Formula & Symmetry & Functional & Average electron effective mass [m₀] \\
\hline
Dy2NiCrO6 & P-1 & ML-r2SCAN+U & 4 \\
Na2MgCl2Br2 & Cmmm & ML-r2SCAN+rVV10 & 0.4 \\
magnesium sulfite (MgSO3) & P21/m, no. 11 & ML-r2SCAN & 1.4 \\
Al3CaLiN4 & I41/a, no. 88 & ML-r2SCAN & 0.6 \\